Compound & Symmetry & Functional & B0 [GPa] \\
\hline
W3NiCr4 & P4/mmm & ML-DFT (r2SCAN) & 248 \\
Mg2Cr3Nb & R-3m & ML-DFT (r2SCAN) & 76 \\
Zr4MgZn & P4/mmm & ML-DFT (r2SCAN) & 84 \\
Er6Hf11Mn24Ge24 & C2 & ML-DFT (r2SCAN) & 100 \\
KGa2O3(OH) & Pmn21 & ML-DFT (r2SCAN) & 60 \\
BiGdTe3 & R3m & ML-r²SCAN+rVV10 & 30.1 \\
Ca11GaNi4 & C2/c & ML-DFT (r2SCAN) & 28.5 \\
Li2CaTiO4 & Pnma & ML-DFT (r2SCAN) & 78 \\
Gd3InCu & Pm-3m & ML-DFT (r2SCAN) & 57 \\
Al3Fe4Co3Mo2Ir3 & P-6m2 & ML-DFT (r2SCAN) & 204 \\
MgSc6Hf(PO4)8 & I-42m & ML-DFT (r2SCAN) & 167 \\
NiIr3O6 & P21 & ML-DFT (r2SCAN) & 248 \\